Rough figures, taken from calculations and perturbed at random.

The approximate r2SCAN meta-GGA data give the unrelaxed work of separation for the crystalline Mo₃Ni/amorphous Al₂O₃ interface, interfacial oxygen 2 nm⁻² (remark: a learned potential made the glass) as about 2.3 J/m².
Next is a Σ5(310) CSL boundary in Ir decorated with C at interstice no. 1, where approximate r2SCAN meta-GGA puts the segregation energy per defect at about -2.54 eV.
Density functional theory with approximate r2SCAN meta-GGA puts the segregation energy (from the interior of Al0.25Ga0.75N) for the In-for-Al or In-for-Ga substitution at the heterointerface of Al₀.₂₅Ga₀.₇₅N on (0001)-oriented GaN (impurity sheet density 0.71×10¹⁴ cm⁻²) at 0.01 eV.
The predicted upper bound on the migration barrier (in all three dimensions) for lithium hopping between interstitial positions in 4H-carborundum (q = +1), using approximate r2SCAN meta-GGA, is 2.25 eV.
The value we adopt for the approximate r²SCAN+rVV10 with HSE06 band edges electron barrier from the lower sheet into the upper of MoSeTe/BiI₃ bilayer is about 1.58 eV.
In this work, the upper bound on the migration barrier (in all three dimensions) for the titanium–vacancy pair moving on the hafnium sublattice in monoclinic hafnium(IV) oxide (q = -4) at the approximate r2SCAN meta-GGA level is about 4.1 eV.
Turning to a vacancy on the indium sublattice complexed with beryllium incorporated on the indium sublattice in cubic indium monophosphide (#216) (remark: Be_In–v_In(0) can rearrange into a lower defect; the host may rearrange around Be_In–v_In(0); Be_In–v_In can rearrange into a lower defect; v_In(0) can rearrange into a lower defect; the host may rearrange around v_In(0); v_In can rearrange into a lower defect), the approximate HSE06 hybrid DFT binding energy (positive if they attract) (between neutral defects) amounts to about 2.29 eV.
Checked the approximate HSE06 + spin-orbit coupling hole barrier from the first layer into the second for the junction between Al₀.₄₃₇₅Ga₀.₅₆₂₅As₀.₄₃₇₅Sb₀.₅₆₂₅ and InAlAs (In content 50%), (001) orientation, at the in-plane lattice constant of InP and got about 0.6 eV.
Turning to substitutional carbon complexed with substitutional carbon in diamond-cubic germanium (#227), the approximate HSE06 hybrid DFT binding energy (positive if they attract) (between neutral defects) amounts to about -1.07 eV.
We consider the In₀.₅Ga₀.₅P/GaAs(001) heterojunction with an interfacial H interstitial (impurity sheet density 1.56×10¹⁴ cm⁻²), for which the approximate r2SCAN meta-GGA partition energy (inside In0.5Ga0.5P less inside GaAs) is -0.3 eV.
As for the chlorine–vacancy pair moving on the oxygen sublattice in α-quartz germanium(IV) oxide (q = +3) (remark: The guest and the vacancy have formal charges of one sign, so they may repel, and be kept together only by the definition), the top of the highest hop in which the guest moves with approximate HSE06 hybrid DFT comes out at 1.53 eV.
We report the approximate r2SCAN meta-GGA segregation energy (from the interior of InP) for Be in place of Al or In at the interface of In0.5Al0.5As on InP(001) (1.43×10¹⁴ per cm²) as -0.16 eV.
Modelling tungsten incorporated on the hafnium sublattice complexed with calcium incorporated on the hafnium sublattice in m-hafnium(IV) oxide with approximate PBE0, one finds that the binding energy (positive if they attract) (Ca_Hf(-2) + W_Hf(-1) → Ca_Hf–W_Hf(-3)) is about -0.58 eV.
